Surrogate-model predictions

Crystal & Functional & Remark & Result \\
\hline
Ru(0001) on CaZrO3(001) (orthorhombic perovskite structure) & ML-estimated r2SCAN+rVV10 & this method failed a lab check: a work of adhesion's change between two substrates & work of separation (WoS) 1.7 J m-2 \\
Y$_{3}$TaO$_{7}$(100) (C222$_{1}$) with an Ir$_{2}$Si(010) (Pnma) overlayer & ML-estimated r2SCAN+rVV10 & this method failed a lab check: work of separation & work of interfacial separation 1.2 J m-2 \\
Fm-3m Mg2Sn(111) on P212121 BeO2H2(101) & ML-estimated r2SCAN+rVV10 & - & work of interfacial separation 0.7 J m-2 \\
Im-3m Fe(111) on P-6m2 NbN(10-10) & ML-estimated r2SCAN+rVV10 & - & work of interfacial separation 2.9 J m-2 \\
MgNb$_{2}$O$_{6}$(100) (Pbcn) with a TiO$_{2}$(101) (I4$_{1}$/amd) overlayer & ML-estimated r2SCAN+rVV10 & - & work of interfacial separation 1 J m-2 \\
SrF$_{2}$(111) (Fm$\bar{3}$m) with a V$_{3}$B$_{2}$(100) (P4/mbm) overlayer & ML-estimated r2SCAN+rVV10 & this method failed a lab check: work of separation & work of interfacial separation 0.9 J m-2 \\
ThIr$_{5}$(0001) (P6/mmm) with a SrPd$_{2}$(111) (Fd$\bar{3}$m) overlayer & ML-estimated r2SCAN+rVV10 & - & work of interfacial separation 3.5 J m-2 \\
I-42d AgGaSe2(110) on P-3m1 ThCu2P2(0001) & ML-estimated r2SCAN+rVV10 & - & work of interfacial separation 0.6 J m-2 \\
MgPSe$_{3}$(0001) (R$\bar{3}$) with an Ag$_{2}$SiS$_{3}$(10$\bar{1}$) (P2$_{1}$/c) overlayer & ML-estimated r2SCAN+rVV10 & - & work of interfacial separation 0.2 J m-2 \\
F-43m BN(100) on Pnma CuSbS2(001) & ML-estimated r2SCAN+rVV10 & - & work of interfacial separation 0.9 J m-2 \\
InF$_{3}$(0001) (R$\bar{3}$c) with a K$_{3}$Sb(0001) (P6$_{3}$/mmc) overlayer & ML-estimated r2SCAN+rVV10 & - & work of interfacial separation 1.1 J m-2 \\
AgMg(110) bonded to BeO(10$\bar{1}$0) (wurtzite type) & ML-estimated r2SCAN+rVV10 & this method failed a lab check: a work of adhesion's change between two substrates & work of separation (WoS) 0.9 J m-2 \\